Machine-learned estimates follow: all values approximate what the named method would give, and none is a calculation or measurement. Some random noise has been added.

Entry for V (110) in contact with LaInO3 (100) across an interface containing 4.3 atoms of oxygen per square nanometre (remark: this method failed a lab check: a work of adhesion's change between two substrates): ML-predicted r2SCAN+rVV10 relaxed work of separation (impurity left on the energetically preferred surface) = 2.91 J m-2.
The pairing energy for neutral defects (> 0 is attractive) for In on Ge's site next to interstitial N in zinc-blende SiGe (F-43m, an ordered alloy), according to ML-predicted HSE06, is about 1.2 eV.
The complex binding energy (neutral defects, isolated defects minus complex) for Ca on a lattice site next to Pt at an interstitial site (Ca(Si)–Ptᵢ) in elemental silicon (Si), according to ML-predicted HSE06, is 3.2 eV.
Based on ML-predicted HSE06, the binding energy (energy cost of separating the pair) for neutral defects for the S_i-Mg_Ge associate in rutile germanium oxide (P4_2/mnm, no. 136) is estimated at about 3.4 eV.
If you need the bulk-to-interface segregation energy for a single tin atom replacing Ge at the interface of RhGe on Ge (001) (remark: an idealized interface), ML-predicted r2SCAN gives -0.4 eV.
For the complex binding energy (isolated defects minus complex) for neutral pair from neutral constituents of Si on Sn's site next to interstitial W in alpha-SnO (P4/nmm), ML-predicted HSE06 yields about -0.6 eV.
The ML-predicted r2SCAN+rVV10 functional places the impurity-modified work of separation for the interface between Ag (111) and TiN (110) containing 3.3e14 oxygen atoms per square centimetre (remark: this method has passed no lab check, and failed one on pairs that react) at about 0.82 J m-2.
The predicted best-site segregation energy (interface minus semiconductor interior) for substitutional zinc on the Si site at the boundary between Si (001) and a film of TiAl3 (remark: an idealized interface), using ML-predicted r2SCAN, is -2.54 eV.
If ML-predicted r2SCAN+rVV10 is used for Re (0001) in contact with MoO2 (-101) across an interface containing sulfur impurities at 3.7e14 cm⁻² (remark: this method has passed no lab check, and failed one on pairs that react), the resulting relaxed separation work is 1.04 J m-2.
For the Na$_\text{i}$–S$_\text{i}$ center in rhombohedral AlLaO$_{3}$ (R$\bar{3}$c, rhombohedral), the association energy (neutral pair from neutral constituents, isolated defects minus complex) at the ML-predicted HSE06 level of theory is 3.6 eV.
The relaxed separation work obtained with ML-predicted r2SCAN for Pd (111)/IrO2 (101) with 4.1 hydrogen atoms per square nanometre between film and substrate (remark: not checked against measurements) is about 1.5 J m-2.
Within ML-predicted r2SCAN, the interfacial segregation energy (energy at the preferred interface site, taking the semiconductor interior as zero) for selenium on a host lattice site at the Si (001) face beneath a layer of CaPb3 (relaxed from COD 5910096) (remark: an idealized interface) comes to -2.39 eV.
What does ML-predicted r2SCAN+rVV10 give for the separation energy per unit area (after relaxation, impurity kept on the side that minimizes the energy) of the Cu (001)-on-TaSi2 (0001) interface carrying oxygen at an areal density of 9.3 nm^-2 (remark: this method has passed no lab check, and failed one on pairs that react)? 1.4 J m-2.
Question: For the product of the molybdenum adatom falling into a single Te vacancy in single-layer MoTe2, what is the pair binding energy (neutral charge states, negative if unbound) in ML-predicted HSE06? Answer: 1.1 eV.
